Estimates, from a fitted model

For each compound: ML-estimated Debye temperature θ_D [K]; ML-estimated Knoop hardness [GPa]; ML-estimated shear modulus μ [GPa]; ML-estimated formation enthalpy per atom [eV/atom]; ML-estimated bulk modulus [GPa]
V0.6Ta0.4: 283, 4.5, 49, -0.09, 186
TiPt₂Mo: 368, 5.0, 130, -0.63, 243
SmCuSb: 285, 3.3, 46, -0.80, 73
CsSe₂: 122, 0.8, 6.2, -0.80, 12.3
Ge5SnAs: 283, 4.1, 34, 0.03, 59
CaCr2As2: 274, 3.8, 30, -0.60, 66
Ir₀.₈Cr₀.₂O₂: 461, 16, 100, -1.07, 289
rhombohedral NdV₆S₈ (space group R3̄): 399, 5.1, 54, -1.30, 101
cubic LaAlCu₂ (space group Fm3̄m): 231, 4.2, 25, -0.33, 73
YS3Pd2: 269, 3.7, 31, -1.16, 106
CoBiP: 344, 6.6, 74, -0.21, 122
ZrSiRh: 399, 10, 100, -1.15, 181
CaRu₄Zr₁₂: 266, 5.1, 36, -0.33, 111
CoGe₄: 363, 5.2, 60, -0.09, 111
CeRh2O5: 395, 10, 64, -1.93, 183
As₄Ge₂Mg₃: 303, 4.5, 30, -0.45, 55
LaGa₂Ge₂: 273, 3.6, 34, -0.54, 74
Y₄GeS₇: 329, 3.9, 34, -1.97, 71
YCuRh: 273, 5.6, 42, -0.53, 118
Ba0.85Rh4As3.6Ga8.4: 288, 5.6, 50, -0.56, 103
Ta₀.₆₈Ru₁.₃₂: 338, 7.8, 100, -0.22, 283
Mn₃CN: 546, 12, 110, -0.28, 171
NbO3: 440, 7.8, 57, -2.63, 108
AlSi: 504, 5.4, 47, 0.00, 83
TbRu₄As₁₂: 354, 7.8, 73, -0.48, 136
cubic Co₀.₃₃Ni₀.₇₅Ge (space group P2₁3): 373, 5.3, 65, -0.28, 152
LiAl₀.₉₇Ga₀.₀₃Ge: 475, 5.8, 52, -0.36, 60
CdSi₅N₁₀H₄: 622, 9, 58, -0.77, 104
Al₀.₅₄In₀.₄₆As: 305, 4.7, 35, -0.45, 69
monoclinic MnPt₂Te₂ (space group P2₁/m): 176, 2.7, 26, -0.41, 74
Zr6Co0.8Ni0.2Sn2: 308, 6.7, 56, -0.54, 109
KCr₂In₃H₆O₁₄: 339, 3.7, 23, -1.57, 40.6